Crystal  Symmetry  System  Method  Remark  Donor ionization energy (+/0) [eV]
BaCsSeF  P4/nmm  vacant fluorine site  ML-HSE  further charges may be stable  1.0
CaS  Fm-3m  Br on S's site  ML-HSE  further charges may be stable  0.0
barium diselenide  C2/c  substitutional antimony on the selenium site  ML-HSE  further charges may be stable  1.1
TlAlSb2  P-4m2  Sb on Tl's site  ML-DD-RSH-CAM  further charges may be stable  0.2